an ML model of a dielectric-dependent hybrid + SOC gives La0.5Bi0.5GaO3/KTaO3 on K0.5Na0.5Ta0.75Nb0.25O3(001) (remark: this method failed a lab check) a barrier height for holes going from La₀.₅Bi₀.₅GaO₃ to KTaO₃ of 0.8 eV. an ML model of a dielectric-dependent hybrid + SOC gives the β-Al₁.₂₅In₀.₂₅Ga₀.₅O₃/β-(Al₀.₃₇₅Ga₀.₆₂₅)₂O₃ interface on β-Ga₂O₃(001) (remark: this method failed a lab check) a barrier height for holes going from β-Al₁.₂₅In₀.₂₅Ga₀.₅O₃ to β-Al₀.₇₅Ga₁.₂₅O₃ of -0.2 eV. an ML model of a dielectric-dependent hybrid + SOC predicts that the PbHf₀.₇₅Sn₀.₂₅O₃/BiLuO₃ interface on KSbO₃(001) (remark: this method failed a lab check) has a barrier height for holes going from PbHf₀.₇₅Sn₀.₂₅O₃ to BiLuO₃ of -0.5 eV. an ML model of a dielectric-dependent hybrid + SOC gives the β-AlGaO₃/β-Al₁.₅In₀.₂₅Ga₀.₂₅O₃ interface on β-Al₀.₂₅Ga₁.₇₅O₃(010) (remark: this method failed a lab check) a barrier height for holes going from β-AlGaO₃ to β-Al₁.₅In₀.₂₅Ga₀.₂₅O₃ of 0.2 eV.